Properties predicted by machine learning for known or invented materials (not first-principles results)

We ran ML-r2SCAN+U on In5Mo2O12 [C2] and found that its hole mass is 8 m_e.

When CdCaNpO5 [C2/c] is calculated with ML-DFT-r2SCAN, the hole mass is 14 m_e.